Estimated by a model fitted to DFT

Compound; System; Theory; Long-range migration barrier [eV]
silicon; Ru on Si moving with a neighbouring V_Si, q = +1; ML-estimated r2SCAN; 1.56